Machine-learning estimates, not calculations

At the estimated r²SCAN+rVV10 level, the cubic ThN (111)/tetragonal SrS2 (001) interface (remark: this method failed a lab check: work of separation) shows a work of separation of 3.15 J m-2.
According to estimated r²SCAN+rVV10, the tetragonal FePt (100)/orthorhombic Pd7Se4 (100) interface has a work of separation of 2.93 J m-2.
According to estimated r²SCAN+rVV10, P6/mmm NdGa2(10-11) on Fm-3m Al(111) has a work of separation of 1.9 J m-2.
At the estimated r²SCAN+rVV10 level, the cubic TaN (100)/orthorhombic Pd3S (111) interface shows a work of separation of 2.53 J m-2.
At the estimated r²SCAN+rVV10 level, the body-centered tetragonal In (101)/trigonal NiTe2 (0001) interface shows a work of separation of 0.72 J m-2.
At the estimated r²SCAN+rVV10 level, the hexagonal Ti (0001)/hexagonal BaAg5 (10-10) interface shows a work of separation of 2.79 J m-2.
According to estimated r²SCAN+rVV10, the fcc Al (111)/tetragonal PaAs2 (001) interface has a work of separation of 1.25 J m-2.
At the estimated r²SCAN+rVV10 level, Ce (001) on a BiOCl (001) (matlockite type) substrate (remark: this method failed a lab check: a work of adhesion's change between two substrates) shows a work of separation of 1.08 J m-2.
According to estimated r²SCAN+rVV10, Pm-3m ScPt(110) on C2/m Pt3Si(10-1) has a work of separation of 3.55 J m-2.
At the estimated r²SCAN+rVV10 level, Fm-3m LiF(100) on I41/amd Mg2NF(001) shows a work of separation of 1.26 J m-2.
At the estimated r²SCAN+rVV10 level, the tetragonal TiSb2 (112)/orthorhombic Cu2GeTe3 (121) interface shows a work of separation of 1.08 J m-2.
At the estimated r²SCAN+rVV10 level, Ce(001) on Sc-ended ScB2(11−21) (aluminium diboride structure) (remark: this method has passed no lab check, and failed one on pairs that react) shows a work of separation of 2.17 J m-2.